| crystal | space group | system | functional | remark | result |
|---|---|---|---|---|---|
| PtBi2/Si(110), with Te segregation | - | - | ML-DFT-r2SCAN | - | specific interface energy γi 0.58 J m⁻² |
| Th3La3Si4 | #38 | neutral Si vacancy defect, silicon chemical potential at its upper limit | ML-DFT-r2SCAN | - | formation energy E_f 2.52 eV |
| Ca2MgZn3Al4 | P4/mmm | - | ML-DFT-r2SCAN | - | predicted electronic band gap 0.00 eV |
| ZnCr2Ge | #225 | - | ML-DFT-r2SCAN | - | bare plasma frequency ωpl 3.77 eV |
| MoSi2/Ge(100) | - | - | ML-DFT-r2SCAN | - | specific interface energy γi 1.88 J m⁻² |
| largely disordered IrLu on amorphous HfSiO4 with 2 O/nm² between them | - | - | ML-DFT-r2SCAN | a learned potential made the glass; this method failed a lab check | effective work function 3.88 eV |
| ScNi2Ga/c-BN(001) | - | - | ML-r2SCAN with HSE06 band edges | this method failed a lab check | electron Schottky barrier 3.07 eV |
| Ca3GaO | Pm-3m | - | ML-DFT-r2SCAN | - | bare plasma frequency ωpl 3.31 eV |
| CdAgAsO4 | #62 | - | ML-DFT-r2SCAN | without LO-TO splitting | highest optical phonon frequency at Γ 838 cm⁻¹ |
| orthorhombic AlGaN2(100) [wurtzite (11-20)] with an ε-GaSe(0001) overlayer, lattice match 2 | - | - | ML-r2SCAN+rVV10 with HSE06 band edges | - | VBO (GaSe − AlGaN2) 1.06 eV |
| amorphous Si23.9Al6B5.3O64.8 | - | - | ML-r2SCAN+rVV10 | a learned potential made the glass | elastic modulus (E) 63 GPa |
| Ag5Ga2CrZn6Eu(12-1) surface | #3 | - | ML-DFT-r2SCAN | - | electron work function 4.10 eV |
| Ru(10-10)–1L HfS2 interface | - | - | ML-r2SCAN+rVV10 | - | unrelaxed work of separation W_sep 2.10 J m⁻² |
| P42/mnm RuO2(100) on P63/mmc CuAlO2(10-10) | - | - | ML-r2SCAN+rVV10 | this method failed a lab check | interfacial work of separation 1.22 J m⁻² |
| GaMgBa | #189 | - | ML-DFT-r2SCAN | without LO-TO splitting | highest optical phonon frequency at Γ 218 cm⁻¹ |
| Al3RbKSiAs3S15 | #13 | - | ML-r2SCAN and r2SCAN+rVV10 | - | static dielectric constant κ 7.0 |
| Ni2ZnPoO6 | #146 | - | ML-r2SCAN+U | - | electron band mass 0.33 m_0 |
| P21/c As2S3(010) on F-43m AlP(111)A | - | - | ML-r2SCAN+rVV10 with HSE06 band edges | - | VBO (As2S3 − AlP) -0.39 eV |
| Cu2BaF8 | #2 | - | ML-r2SCAN, quasi-harmonic to first order | - | mean linear thermal expansion coefficient at room temperature from r2SCAN 24.1 ×10⁻⁶ K⁻¹ |
| Rh10Mo2Sr3K2O23 | #4 | - | ML-r2SCAN+U | - | effective mass (holes) 8.2 m_0 |
| amorphous Ta19.1Si7.7Sc4O69.2 | - | - | an ML model of a learned potential | - | density 5.42 g cm⁻³ |
| Cs2ReCl5F | I4mm | Sr on Cs's site | ML-r2SCAN+rVV10 with HSE06 band edges | further charges may be stable | acceptor ionization energy (0/-1) 3.20 eV |
| BiSb3Te2O4 | #1 | - | ML-r2SCAN+rVV10 | - | average LTC at room temperature excluding isotope scattering, from r2SCAN Boltzmann transport calculations 1.08 W m⁻¹ K⁻¹ |
| a-HfO2/FeRh interface | - | - | ML-DFT-r2SCAN | a learned potential made the glass | unrelaxed work of separation 1.87 J m⁻² |